Surrogate-model predictions

Pm-3m TiRe(111) on R-3m Bi2Te2S(0001); surrogate r2SCAN+rVV10 (remark: this method failed a lab check: work of separation); work of separation 2.3 J/m^2
film of tetragonal La2O2Te (102) on trigonal CaZn2P2 (10-11); surrogate r2SCAN+rVV10; work of separation 0.7 J/m^2
film of hexagonal TaB2 (0001) on cubic YSe (100); surrogate r2SCAN+rVV10; work of separation 2.6 J/m^2
film of tetragonal TaAs (103) on rhombohedral NaYS2 (10-11); surrogate r2SCAN+rVV10 (remark: this method failed a lab check: work of separation); work of separation 0.7 J/m^2
film of cubic PrH2 (111) on hexagonal Pt2B (10-10); surrogate r2SCAN+rVV10; work of separation 2.7 J/m^2
film of orthorhombic IrGe (001) on cubic LaZn (110); surrogate r2SCAN+rVV10; work of separation 2.9 J/m^2
Pnma TiSi(001) on C2221 BaNb2O6(001); surrogate r2SCAN+rVV10 (remark: this method failed a lab check: work of separation); work of separation 1.8 J/m^2
film of hexagonal Pt2Ge (11-21) on γ-Ni (100); surrogate r2SCAN+rVV10; work of separation 3.7 J/m^2
film of cubic AgBr (100) on trigonal SrMg2Sb2 (0001); surrogate r2SCAN+rVV10; work of separation 0.9 J/m^2
film of orthorhombic Y4C5 (010) on hexagonal Si3N4 (0001); surrogate r2SCAN+rVV10 (remark: this method failed a lab check: work of separation); work of separation 3.9 J/m^2
film of AlB2-type ThNi2 (10-10) on orthorhombic Cu2GeTe3 (101); surrogate r2SCAN+rVV10; work of separation 2.7 J/m^2
film of hexagonal LaSeF (0001) on hexagonal CaAgAs (10-10); surrogate r2SCAN+rVV10; work of separation 1.8 J/m^2
film of monoclinic TaSe3 (10-1) on monoclinic CoGe (100); surrogate r2SCAN+rVV10; work of separation 0.6 J/m^2
film of monoclinic GaTe (20-1) on orthorhombic SrZrO3 (010); surrogate r2SCAN+rVV10; work of separation 0.4 J/m^2
film of cubic HfC (100) on hexagonal CaP (10-10); surrogate r2SCAN+rVV10 (remark: this method failed a lab check: work of separation); work of separation 1.2 J/m^2
film of face-centered cubic Al (100) on hexagonal WS2 (0001); surrogate r2SCAN+rVV10 (remark: this method failed a lab check: work of separation); work of separation 0.4 J/m^2